Estimates for ideal, clean interfaces

formula & theory & remark & ideal work of separation [J/m²] \\
\hline
Ti$_3$AlC (100) [Pm$\bar{3}$m]/SrO (100) [Fm$\bar{3}$m] stack & estimated r²SCAN+rVV10 & this method failed a lab check: work of separation & 1.2 \\
LaMg (111) [Pm$\bar{3}$m]/NbAu$_2$ (10$\bar{1}$0) [P6/mmm] stack & estimated r²SCAN+rVV10 & - & 3.7 \\
TiRu (100) [Pm$\bar{3}$m]/PtS (110) [P4$_2$/mmc] stack & estimated r²SCAN+rVV10 & this method failed a lab check: work of separation & 4.3 \\
I4mm Pb2ZrTiO6(110) [perovskite (100)] on F-43m InP(100) & estimated r²SCAN+rVV10 & - & 1.3 \\
Pm-3m YMg(110) on Fm-3m CaF2(110) & estimated r²SCAN+rVV10 & this method failed a lab check: work of separation & 1.1 \\
RuO$_2$ (101) [P4$_2$/mnm]/BaTe$_3$ (100) [P$\bar{4}$2$_1$m] stack & estimated r²SCAN+rVV10 & this method failed a lab check: work of separation & 0.9 \\
TiSi$_2$ (111) [Fddd]/BaHI (001) [P4/nmm] stack & estimated r²SCAN+rVV10 & this method failed a lab check: work of separation & 0.3 \\
P63mc MoN(11-20) on P63/mmc Hf2S(0001) & estimated r²SCAN+rVV10 & - & 4.7 \\
NbAu$_2$ (10$\bar{1}$0) [P6/mmm]/LaSb (100) [Fm$\bar{3}$m] stack & estimated r²SCAN+rVV10 & - & 2.6 \\
TiTc (110) [Pm$\bar{3}$m]/ZnSe$_2$ (110) [Pa$\bar{3}$] stack & estimated r²SCAN+rVV10 & this method failed a lab check: work of separation & 3.1 \\
SrMg (100) [Pm$\bar{3}$m]/ScAs (100) [Fm$\bar{3}$m] stack & estimated r²SCAN+rVV10 & - & 1.2 \\
Bi$_2$S$_3$ (100) [Pnma]/AgInS$_2$ (110) [I$\bar{4}$2d] stack & estimated r²SCAN+rVV10 & - & 0.4 \\